trigonal Mg2HfCN4 (P-3m1) by ML-HSE06 → estimated band gap 3.05 eV
monoclinic FeAlHfO5 (C2/c) by ML-evGW0 → estimated band gap 4.25 eV
triclinic Ag2ScLaBa2Te6 (P1) by ML-evGW0 → estimated band gap 1.80 eV
monoclinic NbZrTe4 (C2/m) by ML-HSE06 → estimated band gap 0.00 eV
orthorhombic In2Ge2S7 (Pcca) by ML-HSE06 → estimated band gap 2.65 eV
triclinic B11H10I4N2Pd (P-1) by ML-HSE06 → estimated band gap 2.10 eV
triclinic V2TiLi2Cs4Po2Se7 (P-1) by ML-HSE06 → estimated band gap 1.54 eV
SiGe7P16 (Pm) by ML-GW (G₀W₀@r²SCAN) → estimated band gap 1.68 eV
tetragonal V3PdZn4Mg24O32 (I4/mmm) by ML-HSE06 → estimated band gap 1.27 eV
Tl6W2TeO18 (P321) by an ML model of an optimally tuned hybrid with spin-orbit coupling → estimated band gap 2.04 eV
monoclinic Sn2SiSe4 (Cm) by ML-HSE06 → estimated band gap 0.76 eV
RhSn10Zr4SbO32 (Cm) by ML-HSE06 → estimated band gap 2.66 eV
tetragonal SnSrSb2 (I-42d) by ML-HSE06 with spin-orbit coupling → estimated band gap 0.26 eV
NiFeVO4 (Imma) by ML-HSE06 → estimated band gap 1.76 eV
monoclinic Zn3Y6Te4O8 (Pm) by ML-GW (G₀W₀@HSE06) → estimated band gap 2.84 eV
rhombohedral HfSe (R-3m) by ML-HSE06+D3 → estimated band gap 0.00 eV
cubic ZrBaF6 (Fm-3m) by ML-HSE06 → estimated band gap 9.22 eV
orthorhombic NpAgTlS3 (Cmcm) by ML-HSE06 → estimated band gap 1.82 eV
rhombohedral ScBaCl6 (R-3m) by ML-HSE06 → estimated band gap 0.00 eV
orthorhombic PaRb2H2SeI3Br8 (Pmma) by ML-HSE06 → estimated band gap 2.43 eV
triclinic Ga4In2MnSc2S13 (P-1) by ML-HSE06 → estimated band gap 2.40 eV
C22H28Cl2N4O2PtS2 (P-1) by ML-HSE06 → estimated band gap 3.44 eV
tetragonal Zn4Pd5Mo (P4/mmm) by ML-HSE06 → estimated band gap 0.00 eV
tetragonal Mn2CuTe2 (P4mm) by ML-HSE06 → estimated band gap 1.38 eV